Estimated by a model fitted to DFT

| Crystal | Method | Work of separation [J/m²] |
|---|---|---|
| P-6m2 NbN(10-10) on Fm-3m PaAs(100) | ML-predicted r2SCAN+rVV10 | 2.22 |